AlGaN (12.5% Al)–In₀.₀₆₂₅Al₀.₆₈₇₅Ga₀.₂₅N heterointerface grown on GaN(0001); ML-HSE06 with spin–orbit coupling (remark: this method failed a lab check); conduction band step from the first layer to the second layer 0.46 eV
GaAsP (62.5% P)–AlGaSb (25% Al) heterointerface grown on AlAs₀.₈₇₅Sb₀.₁₂₅(001); ML-HSE06 with spin–orbit coupling (remark: this method failed a lab check); conduction band step from the first layer to the second layer 0.15 eV